{"formula": "interface of Ge with Ga₀.₇₅In₀.₂₅As on GaAs(001)", "xc": "ML-HSE06+SOC", "remark": "this method failed a lab check", "Ev(Ge) - Ev(In₀.₂₅Ga₀.₇₅As) [eV]": 0.44}
{"formula": "a-Si₂₀.₈Ti₁₅.₁La₁.₉O₃₇.₃N₂₄.₉", "xc": "ML-DFT (r2SCAN)", "remark": "a learned potential made the glass", "formation energy per atom (ΔEf) [eV per atom]": -2.20}
{"formula": "LiZrTiTaC₂O₂", "sg": "R3m", "xc": "ML-DFT-PBEsol", "incompressibility [GPa]": 181}
{"formula": "interface of Al₀.₁₂₅Ga₀.₈₇₅As₀.₇₅P₀.₂₅ with In₀.₅₆₂₅Ga₀.₄₃₇₅As₀.₀₆₂₅P₀.₉₃₇₅ on In₀.₃₇₅Ga₀.₆₂₅Sb(001)", "xc": "ML-HSE06+SOC", "remark": "this method failed a lab check", "Ec(In₀.₅₆₂₅Ga₀.₄₃₇₅As₀.₀₆₂₅P₀.₉₃₇₅) - Ec(Al₀.₁₂₅Ga₀.₈₇₅As₀.₇₅P₀.₂₅) [eV]": 0.14}
{"formula": "amorphous Al50La44Si6 oxide", "xc": "an ML model of a learned potential", "density [g cm⁻³]": 4.59}
{"formula": "calcium titanium telluride CaTi₂Te₅", "sg": "Cm", "xc": "ML-DFT (r2SCAN)", "αV/3 at room temperature [10⁻⁶/K]": 17.7}
{"formula": "a-Si₂₉Al₆.₇Y₁.₅O₄₇.₇N₁₅.₁", "xc": "ML-hybrid DFT (HSE06)", "remark": "a learned potential made the glass", "estimated band gap including tail states [eV]": 4.82}
{"formula": "solid solution of barium in palladium at a temperature of 700 K", "xc": "ML-DFT (r2SCAN)", "segregation free energy at grain boundaries (ΔF_seg) [eV]": -1.41}
{"formula": "interface of PbTiO₃ with LaSc₀.₂₅Ga₀.₇₅O₃ on PbTiO₃(001)", "xc": "an ML model of a dielectric-dependent hybrid+SOC", "remark": "this method failed a lab check", "Ev(PbTiO₃) - Ev(LaGa₀.₇₅Sc₀.₂₅O₃) [eV]": 1.14}
{"formula": "intermetallic Y₂Co₉Al", "sg": "Cmmm", "xc": "ML-hybrid DFT (HSE06)", "estimated electronic band gap [eV]": 0.00}
{"formula": "calcium zinc tungsten oxide CaZnW₂O₈", "sg": "Cmmm", "xc": "ML-DFT (r2SCAN)", "r2SCAN-calculated ε_inf": 4.75}
{"formula": "AsSbO₄", "sg": "P2₁/c", "xc": "ML-r²SCAN+U", "effective mass of holes [mₑ]": 1.87}